Hf3VZnPd3Au16 (P1) / ML-DFT (r2SCAN) / cohesive energy with SOC: 4.27 eV/atom
Ta₅S₈ (P6₃/mmc) / ML-DFT (r2SCAN) / cohesive energy with SOC: 5.93 eV/atom
Ti3Mn12Nb8V (R-3m) / ML-DFT (r2SCAN) / cohesive energy with SOC: 4.54 eV/atom
Y₂CrZn (P4/mmm) / ML-DFT (r2SCAN) / cohesive energy with SOC: 3.42 eV/atom